TaCo₃CuSb₂Pt₁₃ (No. 47) by ML-r²SCAN -> reflectance (650 nm) 62.9 %